Ti5MnNb5GaSb5 (P63/mcm)
functional: ML-DFT (r2SCAN)
rigidity modulus: 75 GPa

orthorhombic BaZnTi2N4 (Ama2, orthorhombic)
functional: ML-hybrid DFT (HSE06)
clamped-ion dielectric permittivity ε(∞): 6.4

hexagonal YInSeS (P-6m2, hexagonal)
functional: ML-r²SCAN+rVV10
E_f: -1.6 eV atom⁻¹

CrCu/amorphous HfO2 interface, interfacial oxygen 4.5 nm⁻²
functional: ML-DFT (r2SCAN)
remark: a learned potential made the glass; this method failed a lab check
effective work function: 4.6 eV

monoclinic Na3LiPt2O6 (Cc, monoclinic), point defect V_O^0, O-rich
functional: ML-DFT (r2SCAN)
ΔEf: 2.5 eV

CaAl2Se2S2 (Cccm)
functional: ML-DFT (r2SCAN)
predicted Eg: 3.7 eV

TaNi15Ge4 (P4/mmm), neutral Ta vacancy, Ta-rich
functional: ML-DFT (r2SCAN)
ΔEf: 2.9 eV

triclinic Ge3Bi2Te5S (P1, triclinic), temperature: 300
functional: ML-r²SCAN+rVV10
κL (avg., isotopically pure, 300 K, r2SCAN-BTE): 1.0 W m⁻¹ K⁻¹

amorphous Te0.09Se0.91
functional: ML-r²SCAN+rVV10
remark: a learned potential made the glass
density: 4.4 g/cm3

ScNi2Ga/AlAs(001) Schottky contact
functional: ML-DFT (r2SCAN)
interface energy per unit area: 0.2 J m-2

amorphous SiAlOxNy (Si:Al = 87:13, O:N = 7:93)
functional: ML-DFT (r2SCAN)
remark: a learned potential made the glass
static dielectric constant ε0: 9

ScFeO3 (P63/mmc), (10-11) surface
functional: ML-DFT (r2SCAN)
γ_surf: 1.3 J m-2

Ti(CO3)2 (P212121)
functional: ML-hybrid DFT (HSE06)
εs: 18

BaS3(101) (P-421m)/Si(100) (Fd-3m) heterointerface, fit 3
functional: ML-r²SCAN+rVV10 with HSE06 band edges
valence band offset ΔEv (positive if lower in Si): -0.8 eV

trigonal Ba5SrZn2Si4O16 (P3m1, trigonal)
functional: ML-DFT (r2SCAN)
predicted Eg: 4.8 eV

monoclinic KAlBi (P21/m, monoclinic)
functional: ML-DFT (r2SCAN)
intraband plasma frequency: 2.7 eV

β-Ga1.75In0.25O3/β-AlGa0.5In0.5O3 heterostructure, (−201) orientation, at the in-plane lattice constant of β-AlGaO3
functional: an ML model of a dielectric-dependent hybrid+SOC
remark: this method failed a lab check
valence band offset ΔEv (positive if lower in β-AlIn0.5Ga0.5O3): -0.1 eV

K2Te2O7 (C2/c)
functional: ML-DFT (r2SCAN)
E_f: -1.3 eV atom⁻¹

bilayer TaOsS4
functional: ML-r²SCAN+rVV10
remark: this method failed a lab check
reversible work of separation per unit interface area: 0.36 J m-2

Nb(110) coating on BaO(110)
functional: ML-r²SCAN+rVV10
remark: this method failed a lab check
interfacial cleavage energy: 1.7 J m-2

monoclinic Sc2GaAlTe6 (P21/m, monoclinic)
functional: ML-DFT (r2SCAN)
predicted Eg: 0.9 eV

Zn3Mo/amorphous ZrO2 interface
functional: ML-DFT (r2SCAN)
remark: a learned potential made the glass; this method failed a lab check
effective work function: 3.9 eV

amorphous Sn0.2Cd0.15S0.65
functional: ML-r²SCAN+rVV10
remark: a learned potential made the glass
density: 4.1 g/cm3

YGaP (Pnma), (011) surface
functional: ML-DFT (r2SCAN)
workfunction: 3.6 eV